Surrogate-model predictions

| Formula | Space group | Case | Theory | Remark | Result |
|---|---|---|---|---|---|
| cubic BAs | F-43m | vacancy-nickel pair (V_B–Ni_B) | ML-HSE | - | binding energy (positive if they attract) (Fermi level at the conduction band's bottom) -0.13 eV |
| diamond cubic Si | Fd-3m | Pd on Si's site next to interstitial Be | ML-predicted HSE | shallow levels aren't counted | transition level below conduction band (+1/0) 0.67 eV |
| TiN | Fm-3m | B migration by the vacancy mechanism, rock-salt, on N's site, paired with a vacancy of N | estimated r²SCAN | - | migration barrier 4.11 eV |
| 2H-WS2 | - | zinc-carbon pair (Zn_W–C_S) | ML-estimated HSE | shallow levels aren't counted | transition level below conduction band (-1/-2) 0.67 eV |
| tetragonal rutile SnO2 | - | manganese-fluorine pair (Mn_i–F_O) | estimated HSE | shallow levels aren't counted | transition level above valence band (+3/+2) 1.7 eV |
| α-Al2O3 | - | copper-iron pair (Cu_i–Fe_Al) | ML-HSE | - | binding energy (positive if they attract) (between neutral defects) 4.57 eV |
| zinc-blende Si0.5Ge0.5 | F-43m | nitrogen-lithium pair (N_i–Li_Ge), alloy with ordered site occupancy | ML-HSE | - | binding energy (positive if they attract) (Li_Ge(-1) + N_i(+1) → Li_Ge–N_i(0)) 2.09 eV |
| cubic C | Fd-3m | potassium-selenium pair (K_i–Se_C) | ML-predicted HSE | shallow levels aren't counted | transition level above valence band (+1/0) 4.74 eV |
| zinc-blende ZnS | F-43m | Sn_i migration, q = 0 | ML-r²SCAN | - | migration barrier 0.76 eV |
| α-quartz SiO2 | - | nitrogen-carbon pair (N_i–C_O) | ML-estimated HSE | - | binding energy (positive if they attract) (Fermi level at mid-gap) 3.53 eV |
| 4H-SiC | P63mc | Ge on Si's site next to Te on Si's site | ML-HSE | shallow levels aren't counted | transition level above valence band (+2/+1) 2.3 eV |
| zinc-blende GaSb | - | selenium-boron pair (Se_Sb–B_Ga) | ML-estimated HSE | - | binding energy (positive if they attract) (Fermi level at the valence band's top) -0.26 eV |
| rhombohedral TaLiO3 | R3c | Y_i migration, q = +3 | ML-estimated r²SCAN | - | migration barrier 2.66 eV |
| zinc-blende GaAs | - | potassium-sulfur pair (K_i–S_As) | ML-predicted HSE | shallow levels aren't counted | transition level above valence band (+2/0) 1.14 eV |
| monoclinic HfO2 | P21/c | Na on Hf's site next to Si on Hf's site | estimated HSE | shallow levels aren't counted | transition level above valence band (-1/-3) 1.86 eV |
| monoclinic ZnGaInO4 | P2/m | tin-silver pair (Sn_Ga–Ag_In), alloy with ordered site occupancy | ML-estimated HSE | - | binding energy (positive if they attract) (Ag_In(-2) + Sn_Ga(+1) → Ag_In–Sn_Ga(-1)) 0.68 eV |
| ZB InP | - | carbon-fluorine pair (C_i–F_P) | ML-HSE | shallow levels aren't counted | transition level above valence band (+1/0) 0.82 eV |
| rutile TiO2 | - | vacancy-germanium pair (V_O–Ge_Ti) | ML-estimated HSE | - | binding energy (positive if they attract) (between neutral defects) -0.15 eV |
| rutile GeO2 | - | iron-tellurium pair (Fe_i–Te_O) | ML-predicted HSE | - | binding energy (positive if they attract) (Te_O(+2) + Fe_i(+3) → Te_O–Fe_i(+5)) -0.99 eV |
| bulk 2H-WSe2 | P63/mmc | Sn_i migration, q = +2 | ML-HSE | - | migration barrier 1.54 eV |
| zinc-blende ZnTe | - | sodium-gallium pair (Na_i–Ga_Zn) | ML-HSE | - | binding energy (positive if they attract) (Ga_Zn(+1) + Na_i(+1) → Ga_Zn–Na_i(+2)) -0.26 eV |
| zinc-blende AlAs | F-43m | S on As's site next to interstitial Al | ML-predicted HSE | - | binding energy (positive if they attract) (S_As(+1) + Al_i(+1) → S_As–Al_i(+2)) -0.12 eV |
| beta-Si3N4 | - | zirconium-beryllium pair (Zr_Si–Be_Si) | ML-HSE | shallow levels aren't counted | transition level above valence band (0/-1) 0.87 eV |
| alpha-GaN | - | titanium-carbon pair (Ti_Ga–C_N) | estimated HSE | - | binding energy (positive if they attract) (Fermi level at the valence band's top) -0.26 eV |